Surrogate-model predictions for materials that may not exist (not calculations):

Crystal  Symmetry  Theory  Hole effective mass mh* [m0]
In4Ni2GeMoO12  P-1  ML-r2SCAN+U  8
Cd2In3BiCl12  P-31c  ML-r2SCAN+rVV10  5
Ge2F7  Im-3  ML-r2SCAN+rVV10  3.2
hafnium oxysulfide  I4/m  ML-r2SCAN  1.1
CsK2BS3  Pmmn  ML-r2SCAN+rVV10  1.8
RbNpO2(NO3)3  R-3c  ML-r2SCAN+U  39
BaSr4Gd2Sn2O12  R3m  ML-r2SCAN  2.7
Si8H4AlNO2  P21/c  ML-r2SCAN+rVV10  0.9
Lu2InGaSi2Ru2O13  P1  ML-r2SCAN  10
CH2ClBr  Pna21  ML-r2SCAN+rVV10  6
Rb2ReBr5Cl  I4mm  ML-r2SCAN+rVV10  1.9
CsCrAs2O2S5  P1  ML-r2SCAN+rVV10  4
LiHoScNO2  C2  ML-r2SCAN+rVV10  1.2
Ba3Mg3BiAs4P  Cm  ML-r2SCAN+rVV10  0.6
Sr2AcSbO6  C2/m  ML-r2SCAN  2.7
AgCu2F5  Cmcm  ML-r2SCAN  6
Ac2US6  Immm  ML-r2SCAN  1.2
K6Zn2Ge2As5  P1  ML-r2SCAN  2.1
ordered Cs1.5K0.5RbBi2Cl9  C2/m  ML-r2SCAN+rVV10  1.4
C2H10BGa  Cc  ML-r2SCAN+rVV10  5
ZnMnAs2O7  P21/c  ML-r2SCAN+U  20
Mn5Zn3Sn6C2O24  P-1  ML-r2SCAN+U  11
PbTeCl  R-3m  ML-r2SCAN+rVV10  0.7
K3Sc(PO4)2  P21/m  ML-r2SCAN  9